Estimated by a model fitted to DFT

When F-43m GaN(110) on Pnma SrZnO2(001) is calculated with estimated r2SCAN+rVV10, the work of separation W_sep is 2 J/m^2.
We ran estimated r2SCAN+rVV10 on Cu(100) on a BaTiF₆(10-10) substrate (remark: this method failed a lab check: work of separation) and found that its work of separation W_sep is 0.3 J/m^2.
When NdAlO₃(10-11) on a NaI(100) substrate is calculated with estimated r2SCAN+rVV10, the work of separation W_sep is 0.4 J/m^2.
When F-43m GaAs(110) on R-3m KErTe2(10-14) is calculated with estimated r2SCAN+rVV10, the work of separation W_sep is 0.4 J/m^2.
When Fm-3m CsH(110) on Fm-3m BaS(100) is calculated with estimated r2SCAN+rVV10, the work of separation W_sep is 0.5 J/m^2.
When Sr(10-11) on a ThRh₃(100) substrate is calculated with estimated r2SCAN+rVV10, the work of separation W_sep is 2.8 J/m^2.
When Zr₅Al₃C(10-11) on a CoSn₂(101) substrate is calculated with estimated r2SCAN+rVV10, the work of separation W_sep is 2.7 J/m^2.
When P6/mmm TaB2(10-11) on Pm-3m ErMg(110) is calculated with estimated r2SCAN+rVV10, the work of separation W_sep is 2.9 J/m^2.
We ran estimated r2SCAN+rVV10 on Pd₄S(100) on a Zr₅Ge₃(10-10) substrate and found that its work of separation W_sep is 4.5 J/m^2.
We ran estimated r2SCAN+rVV10 on TiB₂(10-11) on a tetragonal PbTiO₃(100) substrate (remark: this method failed a lab check: work of separation) and found that its work of separation W_sep is 2.1 J/m^2.
When MoC(10-10) on a CrB₄(100) substrate is calculated with estimated r2SCAN+rVV10, the work of separation W_sep is 5.5 J/m^2.
When Yb(111) on a Ge₄As₂Te₇(0001) substrate is calculated with estimated r2SCAN+rVV10 (remark: this method failed a lab check: work of separation), the work of separation W_sep is 1.4 J/m^2.